Learned estimates of DFT results for real and hypothetical materials (not simulated directly).

FrYB₄H₁₆ [Pm, monoclinic] by ML-DFT-HSE06 -> estimated VBM–CBM gap 7.21 eV
Ca2B5O9Br [Pnn2] by ML-DFT-HSE06 -> estimated VBM–CBM gap 6.95 eV
Ni(C₂H₃O₂)₂·2H₂O [C2/c, monoclinic] by ML-DFT-HSE06 -> estimated VBM–CBM gap 5.42 eV
Hf₂ScCaON₃ [P4/nmm, tetragonal] by ML-DFT-HSE06 -> estimated VBM–CBM gap 0.00 eV
NaLiSnCl6 [P-31c] by ML-DFT-HSE06 -> estimated VBM–CBM gap 4.43 eV
ScSiO3 [R-3] by ML-GW (G0W0 from r2SCAN) -> estimated VBM–CBM gap 5.27 eV
AgNaCsAs [P2₁/m, monoclinic] by ML-DFT-HSE06 -> estimated VBM–CBM gap 1.43 eV
Cs4CaMn3F12 [Im-3m] by ML-DFT-HSE06 -> estimated VBM–CBM gap 5.80 eV
SrSiO2(OH)2 [Cc] by ML-DFT-HSE06 -> estimated VBM–CBM gap 6.71 eV
C₂₆H₂₂N₆S₈ [P1̄, triclinic] by ML-DFT-HSE06 -> estimated VBM–CBM gap 2.15 eV
SrBaRbAsI₂ [P6₃/mmc, hexagonal] by ML-G0W0 with spin-orbit coupling -> estimated VBM–CBM gap 2.25 eV
RhSc₅Mg₆Br₂₄ [P1̄, triclinic] by ML-DFT-HSE06 -> estimated VBM–CBM gap 2.39 eV
InY₂As [Cmcm, orthorhombic] by ML-DFT-HSE06 -> estimated VBM–CBM gap 0.00 eV
Ni8Mg4Ge4Te15Se [Cm] by ML-HSEsol -> estimated VBM–CBM gap 0.21 eV
PbTl₂I₆ [I4/m, tetragonal] by ML-DFT-HSE06 -> estimated VBM–CBM gap 2.34 eV
PtRbCs₃Te [Pmc2₁, orthorhombic] by ML-DFT-HSE06 -> estimated VBM–CBM gap 2.42 eV